Machine-learning estimates, not calculations

{"formula": "diamond-cubic Ge", "sg": "Fd-3m", "case": "interstitial Fe next to interstitial Li", "xc": "ML-predicted HSE06 hybrid DFT", "binding energy Eb (EF at midgap, energy cost of separating the pair) [eV]": 0.09}